Approximate values: calculated results with some random noise added.

Density functional theory with approximate HSE06 hybrid DFT puts the binding energy (positive if they attract) (Sc_Zr(0) + Ti_Zr(+1) → Sc_Zr–Ti_Zr(+1)) for a defect pair of a scandium-for-zirconium substitution and a titanium-for-zirconium substitution (ScZr–TiZr) in monoclinic zirconium(IV) oxide (P2_1/c) (remark: the host may rearrange around Sc_Zr–Ti_Zr(+1)) at about 0.15 eV.
For a system consisting of a defect pair of a niobium-for-titanium substitution and a titanium vacancy (NbTi–VTi) in anatase (titanium(IV) oxide) (remark: the host may rearrange around Nb_Ti–v_Ti(+1); the host may rearrange around v_Ti(0)), the approximate r2SCAN meta-GGA binding energy (positive if they attract) (Nb_Ti(+1) + v_Ti(0) → Nb_Ti–v_Ti(+1)) is 0.20 eV.
We consider a defect pair of a carbon-for-nitrogen substitution and a magnesium-for-aluminum substitution (CN–MgAl) in w-aluminium nitride (remark: C_N–Mg_Al(+4) can rearrange into a lower defect; C_N–Mg_Al(+4) may not be converged; C_N(+4) may not be converged), for which the approximate r2SCAN meta-GGA binding energy (positive if they attract) (C_N(+4) + Mg_Al(0) → C_N–Mg_Al(+4)) is about 3.0 eV.
Estimated binding energy (positive if they attract) (Ti_Hf(+1) + Y_Hf(0) → Ti_Hf–Y_Hf(+1)) for Ti on Hf's site next to Y on Hf's site in HfO2 (Pca21) (remark: the host may rearrange around Ti_Hf–Y_Hf(+1)) (approximate r2SCAN meta-GGA): about 0.28 eV.
Next is a defect pair of a lutetium-for-hafnium substitution and a nitrogen-for-oxygen substitution (LuHf–NO) in monoclinic hafnium(IV) oxide (P2_1/c) (remark: the host may rearrange around Lu_Hf–N_O(+3)), where approximate r2SCAN meta-GGA puts the binding energy (positive if they attract) (Lu_Hf(-1) + N_O(+4) → Lu_Hf–N_O(+3)) at 1.09 eV.
The binding energy (positive if they attract) (Fermi level at the conduction band's bottom) for a defect pair of a silicon-for-aluminum substitution and an aluminum vacancy (SiAl–VAl) in θ-aluminum(III) oxide (remark: v_Al(-3) may not be converged), according to approximate HSE06 hybrid DFT, is 0.90 eV.
Entry for a defect pair of an aluminum-for-zirconium substitution and a titanium-for-hafnium substitution (AlZr–TiHf) in HfZrO4 (hafnium zirconate) (Pc, alloy with ordered site occupancy): approximate HSE06 hybrid DFT binding energy (positive if they attract) (Fermi level at mid-gap) = -0.2 eV.
Approximate PBE0 binding energy (positive if they attract) (Hf_Al(+1) + Mg_Al(+1) → Hf_Al–Mg_Al(+2)) for a defect pair of a hafnium-for-aluminum substitution and a magnesium-for-aluminum substitution (HfAl–MgAl) in rhombohedral lanthanum aluminium oxide (R-3c): -0.15 eV.
Next is Ga on Hf's site next to N on O's site in HfZrO4 (Pc, an ordered alloy) (remark: Ga_Hf–N_O(+4) has rearranged away from the named sites; the host may rearrange around N_O(+5); N_O(+5) may not be converged), where approximate r2SCAN meta-GGA puts the binding energy (positive if they attract) (Ga_Hf(-1) + N_O(+5) → Ga_Hf–N_O(+4)) at about 2.8 eV.
The binding energy (positive if they attract) (P_Si(+1) + F_i(-1) → P_Si–F_i(0)) that approximate HSE06 hybrid DFT assigns to P on Si's site next to interstitial F in zinc-blende SiGe (F-43m, an ordered alloy) (remark: P_Si(+1) can rearrange into a lower defect; F_i can rearrange into a lower defect) is about 0.3 eV.
The short answer is that the approximate r2SCAN meta-GGA binding energy (positive if they attract) (C_O(+1) + Zn_Ga(-1) → C_O–Zn_Ga(0)) for a defect pair of a carbon-for-oxygen substitution and a zinc-for-gallium substitution (CO–ZnGa) in β-gallium sesquioxide (C2/m) is about 0.62 eV.
Using approximate PBE0, we find that the binding energy (positive if they attract) (Al_B(0) + C_B(0) → Al_B–C_B(0)) for a defect pair of an aluminum-for-boron substitution and a carbon-for-boron substitution (AlB–CB) in h-boron nitride is -0.09 eV.
The short answer is that the approximate r2SCAN meta-GGA binding energy (positive if they attract) (N_O(+4) + Sn_Hf(0) → N_O–Sn_Hf(+4)) for a defect pair of a nitrogen-for-oxygen substitution and a tin-for-hafnium substitution (NO–SnHf) in monoclinic hafnium(IV) oxide is about 0.21 eV.
For reference, the approximate HSE06 hybrid DFT binding energy (positive if they attract) (Fermi level at mid-gap) for a defect pair of a gallium-for-magnesium substitution and an interstitial hydrogen atom (Ga(Mg)–H(i)) in rock-salt magnesium monoxide is -0.05 eV.
The value we adopt for the approximate r2SCAN meta-GGA binding energy (positive if they attract) (B_C(-1) + B_C(-1) → B_C–B_C(-2)) of a defect pair of a boron-for-carbon substitution and a boron-for-carbon substitution (BC–BC) in 4H-carborundum (P6_3mc) is about -0.34 eV.
Estimated binding energy (positive if they attract) (Fermi level at mid-gap) for a defect pair of a magnesium-for-silicon substitution and a carbon interstitial (Mg(Si)–C(i)) in 4H-carborundum (remark: Mg_Si–C_i can rearrange into a lower defect) (approximate HSE06 hybrid DFT): 2.0 eV.
Evaluating the binding energy (positive if they attract) (B_Ge(-1) + v_Si(0) → B_Ge–v_Si(-1)) for B on Ge's site next to a vacancy of Si in zinc-blende SiGe (F-43m, an ordered alloy) with approximate r2SCAN meta-GGA gives -0.03 eV.
